Estimates, from a fitted model

Columns: ML-estimated second-order elastic constant C44 [GPa]; ML-estimated Vickers hardness [gigapascals]; ML-estimated bulk modulus B [GPa]; ML-estimated θ_D [kelvin]
Mo₀.₉₅Se₂W₀.₀₅: 18.3 3.74 46.2 250
Co₂Ru₃O₈: 59 9.9 194 450
V₃CoAl₂C: 127 10.5 195 580
CsRbCl2: 5.6 0.165 17.1 160
ErNi₄BiRuAu: 60 3.16 147 250
RbBaF₃: 14.0 0.81 38.0 240
Cr₀.₁Ni₀.₉: 139 1.75 195 460
B4C0.8Se0.2: 177 30.0 181 1200
In₇W₃: 51 3.79 105 250
RbSnCl₃: 7.8 0.439 16.8 160
InO: 28.4 4.64 93 270
CsRh₃F₁₀: 33.2 4.57 49.8 280
YNi2Ga2Au: 50.1 6.6 121 310
hexagonal Ti₀.₉Mn₀.₁ (space group P6₃/mmc): 45.3 3.56 109 360
MoErW: 58 5.4 164 270
Gd₄ScGe₂F₇: 43.3 5.1 84 320